Machine-learning estimates, not calculations

When Mn migration by the interstitial mechanism in ZrO2 (space group P42/nmc) (tetragonal, charge +3) is calculated with ML-r2SCAN, the migration barrier is 2.12 eV.
When N_i diffusion in ZnO (space group #186) (wurtzite, q = +3) is calculated with estimated HSE06, the migration barrier is 1.64 eV.
We ran ML-HSE06 on Fe on Al's site next to Zr on Al's site in alpha-Al2O3 (space group R-3c) and found that its complex binding energy (energy released on pairing) for (Fe_Al–Zr_Al)^-1 from Fe_Al^-1 + Zr_Al^0 is 0.84 eV.
When Y on In's site next to interstitial N in bixbyite In2O3 (space group Ia-3) is calculated with ML-estimated HSE06, the complex binding energy (energy released on pairing) for neutral pair from neutral constituents is 0.29 eV.
We ran ML-predicted HSE06 on As on the B site paired with Ni on the B site in h-BN (space group #194) (remark: shallow levels aren't counted) and found that its charge-state transition level (0/-1) referenced to the VBM is 3.32 eV.
We ran ML-HSE06 on Si on the Hf site paired with a Cr interstitial defect in o-HfO2 (space group #29) (remark: shallow levels aren't counted) and found that its charge-state transition level (+3/+2) referenced to the VBM is 2.25 eV.
When Ru_i diffusion in C (space group #227) (diamond-cubic, q = +1) is calculated with estimated r2SCAN, the migration barrier is 2.07 eV.
We ran ML-HSE06 on Zr on the Ca site paired with a Mn interstitial defect in fluorite CaF2 and found that its complex binding energy (energy released on pairing) for (Zr_Ca–Mn_i)^+1 from Zr_Ca^+1 + Mn_i^0 is 0.99 eV.